compound; space group; system; method; ionization potential [eV]
yttrium niobate (101); I41/a; from the bulk band edges; ML-hybrid DFT (HSE06); 6.60